Compound  Symmetry  Functional  Result
WSi$_{2}$/InAlAs$_{2}$(001) stack  -  ML-r²SCAN  energy per unit interface area 2.03 J/m2
BaLaGe$_{3}$  I-42d, No. 122  ML-r²SCAN  incompressibility 50.0 GPa
Ba$_{2}$ScInSe$_{5}$  Cmc2$_{1}$, No. 36  ML-r²SCAN  m$_{h}$* 1.16 m_0
SmAs2O6  P42/mnm  ML-r²SCAN  heat of formation -1.85 eV/atom